According to ML-r2SCAN, Sr2PbSe3O9 in P21/c has a mean lattice thermal conductivity with one isotope of each element at 300 K by the Boltzmann equation in r2SCAN of 0.91 W/(m K).
According to ML-r2SCAN, crystalline AlZn on amorphous ZrO2 (remark: a learned potential made the glass; this method failed a lab check) has an effective work function of 3.64 eV.
At the ML-r2SCAN+D3 level, amorphous Ge12Ga6Se82 (remark: a learned potential made the glass) shows a formation energy of -0.10 eV/atom.
According to ML-r2SCAN, Pb2ZrGeO6 in P4mm has an electronic permittivity of 5.55.
At the ML-r2SCAN level, Mo2Ga2Al7 in C2/m shows a formation energy of -0.18 eV per atom.
At the ML-r2SCAN level, HfEr2Co6 (011) in Cmcm shows a work function of 3.49 eV.
According to ML-r2SCAN, a dilute N impurity in bcc molybdenum has a heat of solution from its element of 1.23 eV.
According to ML-r2SCAN+rVV10, Si19.4Sr14.1Zr4.6O62 glass (remark: a learned potential made the glass) has a Young's modulus of 68 GPa.
At the ML model of a dielectric-dependent hybrid + spin-orbit coupling level, the junction between CaSn0.25Hf0.75O3 and SrZrO3 (substrate: BaZrO3(001)) (remark: this method failed a lab check) shows an electron barrier from the first layer into the second of -0.32 eV.
At the ML-r2SCAN level, Ca in Rh at 550 K shows a free energy of segregation to grain boundaries of -1.24 eV.
According to ML-r2SCAN+D3, gallium-germanium-arsenic-sulfur glass (16 at.% Ga, 34 at.% Ge, 5 at.% As and 45 at.% S) (remark: a learned potential made the glass) has a formation energy of -0.28 eV/atom.
At the ML-HSE06 level, MoBrCl3 in P-1 shows an estimated band gap of 1.11 eV.
According to ML-r2SCAN+rVV10, the (110) surface of Ra4Bi2O in I4mm has an ionization potential of 2.31 eV.
At the ML-r2SCAN+rVV10 level, gallium-silicon-selenium glass (27 at.% Ga, 26 at.% Si and 47 at.% Se) (remark: a learned potential made the glass) shows a density of 4.15 g/cm³.
At the ML-r2SCAN, quasi-harmonic to first order level, ThTi12Al3CuNi in P3m1 shows a mean linear thermal expansion at 300 K by r2SCAN of 8.8 10⁻⁶/K.
At the ML-r2SCAN level, VTaSi4 in Cmmm shows an estimated band gap of 0.00 eV.